Estimated by a model fitted to DFT

compound	symmetry	system	theory	remark	result
4H-SiC	-	complex of a Cl atom occupying a C site and F substituting for C	ML-predicted HSE06	-	pair binding energy at total charge +2 1.2 eV
monoclinic HfO2	P21/c	interstitial O as a nearest neighbour of substitutional Fe on the Hf site	estimated HSE06	-	reaction energy gain for Fe_Hf(-2) + O_i(-2) → Fe_Hf–O_i(-4) -0.48 eV
zinc-blende GaAs	-	Se_As substitutional defect with Ag on the Ga sublattice as its nearest neighbour	estimated HSE06	-	binding energy (positive if they attract) (Ag_Ga(-2) + Se_As(+1) → Ag_Ga–Se_As(-1)) 0.93 eV
zinc-blende GaP	-	-1 state of interstitial Br	surrogate HSE06	-	long-range migration barrier 0.95 eV
rhombohedral LiTaO3	-	+1 state of Y_i	ML-r2SCAN	-	migration barrier 1.49 eV
β-Ga2O3	-	+1 state of interstitial Pd	estimated HSE06	-	energy barrier for diffusion (excluding formation) 0.23 eV
bixbyite Sc2O3	-	-1 state of As on the O site paired with a O vacancy	surrogate r2SCAN	-	diffusion barrier 3.07 eV
α-GaN	-	Cr interstitial defect neighboring a vanadium interstitial defect	ML-estimated HSE06	-	E_bind (Cr_i (q = 0) + vanadium_i (q = +1) → (Cr_i–vanadium_i) (q = +1), energy released on pairing) 1.32 eV
α-Al2O3	-	single Si atom replacing Al and a single Ni interstitial side by side	ML-estimated HSE06	shallow levels aren't counted	distance of the -1/-3 level below the conduction band 0.48 eV
HfZrO4	Pc	Sc on Hf's site next to Y on Hf's site, an ordered alloy	ML-predicted HSE06	-	binding energy (positive if they attract) (between neutral defects) 0.9 eV
rutile TiO2	-	interstitial P carrying total charge +1	ML-predicted r2SCAN	-	diffusion barrier 0.98 eV
ZrO2	P21/c	I interstitial in the -1 charge state, monoclinic	estimated r2SCAN	-	activation energy for migration 1.74 eV